In place of calculations or measurements, all entries below give a machine-learned model's estimate of what the named method would yield. Some random noise has been added.

Question: For an extra F atom on the monolayer paired with an extra Ru atom on the monolayer at nearest-neighbour distance in monolayer WS2, what is the binding energy (cost of moving the two defects far apart, all species neutral) in ML-estimated HSE06? Answer: about 3.9 eV.
Result for the 1NN complex of Cd on the Zn sublattice with a single C atom replacing S in ZnS (F-43m) (remark: all defects neutral), ML-estimated HSE06 level, defect-pair binding energy: 0.7 eV.
Within ML-estimated r2SCAN, the relaxed separation work (lower of the values for leaving the impurity on the film or on the substrate) for the Sr(111)/C-ended tungsten carbide-type WC(0001) junction incorporating 2.6 atoms of H per square nanometre (remark: not checked against measurements) comes to about 3.37 J/m2.
Evaluating the segregation energy per dopant atom for the Sb-on-Si substitution at an interface site in the amorphous Al0.9Mg0.1O1.45/SiGe(001) stack (remark: an idealized interface; a learned potential made the glass) with ML-estimated r2SCAN gives about -0.2 eV.
For the interface segregation energy for N substituting for Si at the boundary between Si(110) and a film of ErBi (remark: an idealized interface), the ML-estimated r2SCAN value is -3.09 eV.
[ML-estimated HSE06] The neutral binding energy (referenced to the two isolated neutral defects, positive if pairing is favoured) for interstitial C and Si on the Zn sublattice on neighbouring sites in ZnTe (F-43m) is 2.8 eV.
